# A fitted model's guesses for known or invented materials (not calculations)

ML-r2SCAN+rVV10 with HSE06 band edges run on P42/mnm MgH2(100) on F-43m AlSb(110) finished: valence band discontinuity ΔEv (positive if higher in MgH₂) = -2.91 eV